ML-r²SCAN shifted to the HSE06 gap gives PdSrSO₆ (P312, No. 149) a birefringence at 589 nm of 0.37.
ML-r²SCAN shifted to the HSE06 gap predicts that In₆La₃NaSe₂O₂₀ (C2/m, No. 12) has a birefringence at 589 nm of 0.027.
ML-r²SCAN+rVV10 shifted to the HSE06 gap predicts that CdCs₂S₂ (C2/m, No. 12) has a birefringence at 589 nm of 0.165.
ML-r²SCAN shifted to the HSE06 gap gives Gd₈Se₃S₃O₈ (P1̄, No. 2) a birefringence at 589 nm of 0.63.
ML-r²SCAN+rVV10 shifted to the HSE06 gap gives C12H12Fe2O8S2 (P-1) a birefringence at 589 nm of 0.143.
ML-r²SCAN+rVV10 shifted to the HSE06 gap predicts that Ga4HBr6 (C2/m) has a birefringence at 589 nm of 0.086.
ML-r²SCAN shifted to the HSE06 gap gives SrHF₃ (Cmce, No. 64) a birefringence at 589 nm of 0.035.
ML-r²SCAN+rVV10 shifted to the HSE06 gap gives RuCuRbCl₆ (C2, No. 5) a birefringence at 589 nm of 0.72.
ML-r²SCAN shifted to the HSE06 gap + spin-orbit coupling gives Sm₂O₂Te (P6₃/mmc, No. 194) a birefringence at 589 nm of 0.157.
ML-r²SCAN shifted to the HSE06 gap + spin-orbit coupling gives YPbBr₅ (C2/c, No. 15) a birefringence at 589 nm of 0.109.
ML-r²SCAN+rVV10 shifted to the HSE06 gap predicts that KFr₃Cl₄ (Cmmm, No. 65) has a birefringence at 589 nm of 0.0018.
ML-r²SCAN+rVV10 shifted to the HSE06 gap predicts that V₂AsPI₁₀Cl₁₀ (P1̄, No. 2) has a birefringence at 589 nm of 0.46.
ML-r²SCAN+rVV10 shifted to the HSE06 gap predicts that CrCSO₃F₃ (P1̄, No. 2) has a birefringence at 589 nm of 0.138.
ML-r²SCAN+rVV10 shifted to the HSE06 gap gives K2LiCdBr5 (Cmc21) a birefringence at 589 nm of 0.0213.
ML-r²SCAN+U+rVV10 shifted to the HSE06 gap predicts that FeBiO2Br (P21) has a birefringence at 589 nm of 0.103.
ML-r²SCAN+rVV10 shifted to the HSE06 gap gives TbTlCl₄ (C2/c, No. 15) a birefringence at 589 nm of 0.048.